At the ML-r²SCAN+U level, NiCuNaF6 (P-31c) shows a vibrational free energy (1000 K) of -267 meV/atom.
According to ML-r²SCAN+U, LuCr3B4O12 (R32) (at 300 K) has a lattice thermal conductivity (c) of 7.6 W/(m K).
At the ML-r2SCAN level, Y5Ni2Pt (I4/mcm) shows an elastic constant (C11) of 88 GPa.
According to ML-r²SCAN+rVV10, cubic Ir(111)/cubic AlAs(110) has a shortest distance across of 2.39 Å.
According to ML-r²SCAN shifted to the HSE06 gap, AgY2CoO6 (R3) has a refractive index at 589 nm (along c) of 3.34.
According to ML-r²SCAN+rVV10, cubic Mo3Si(100)/scheelite-type SrZnF4(001) has a shortest distance across of 2.07 Å.
According to ML-r²SCAN, against HSE06's band edges, Ca on V's site in ScVO4 (I41/a) has a defect's deepest level, from the nearer band edge of 1.56 eV.
At the ML-r2SCAN level, Na8In3Sn6Rh3F38 (R-3) shows a zero point energy of 44.8 meV/atom.
According to ML-HSE06 with spin–orbit coupling, In0.4375Ga0.5625As0.625P0.375/Al0.375Ga0.625P on GaAs(001) has an estimated second layer's gap of 1.75 eV.
According to ML-r²SCAN+U, NiAsO4 (C2/m) (at 300 K) has a tunnelling percent of conductivity of 0.7.
At the ML-r2SCAN level, BaCoNi2Ga4 (R-3m) shows an interband ε2 (1 eV) of 29.0.
According to ML-r2SCAN, P2Sn3 (P6_3/mmc) has a reflectance (650 nm) of 60.4 %.
At the ML-r²SCAN+rVV10 level, R-3c IrF3(0001) on I41/a BaAu2O4(100) shows a shortest distance across of 1.89 Å.
According to ML-r²SCAN+rVV10, TeRuO4 (Pmmn) has a gap slope with pressure of -2 meV/GPa.
At the ML-r2SCAN level, Cu3MnTi2 (P2/c) shows a lowest plasma frequency of 1.94 eV.
At the ML-r2SCAN level, Ga9MnSc2 (P4/mmm) shows a mean field temperature of 575 K.